Neural-network predictions for known or invented materials.

Crystal & Symmetry & System & Theory & Specific surface energy [J m-2] \\
\hline
Mn3Rh4Si & I4/mmm & (100) surface & ML-DFT (r2SCAN) & 2.05 \\
rhombohedral Ge5 Li10 Mg3 S20 Sr2 & No. 166 & (0001)-oriented surface & ML-r²SCAN+rVV10 & 0.42 \\
PdCu4Au5 & P4/mmm & (100) surface & ML-DFT (r2SCAN) & 1.34 \\
orthorhombic Ca1 Ge4 Nb1 Sc3 & No. 65 & (100)-oriented surface & ML-DFT-LDA & 1.21 \\
tetragonal Ge3 Nb1 Ti4 & No. 140 & (112)-oriented surface & ML-DFT (r2SCAN) & 1.94 \\
monoclinic B4 Ca1 Mo3 O12 & No. 5 & (111)-oriented surface & ML-DFT (r2SCAN) & 1.18 \\
Mg2Cd2As3P & C2 & (100) surface & ML-r²SCAN+rVV10 & 0.71 \\
rhombohedral Fe2 Ge1 N2 Ta10 Zn6 & No. 166 & (0001)-oriented surface & ML-DFT (r2SCAN) & 2.29 \\